BO6Sb3 (P2_1, no. 4) was studied in ML-r2SCAN+rVV10, where its CBM effective mass equals 1.28 m0. Within ML-r2SCAN, CaMoN3 (C2/m) is found to have a B0 of 114 GPa. Within ML-r2SCAN, an isolated Ga impurity in Pt (Fm-3m, no. 225) is found to have a heat of solution ΔH_sol from the pure element of -1.84 eV. La3Sn7 (Cmmm, no. 65) was studied in ML-r2SCAN, where its B0 equals 56 GPa.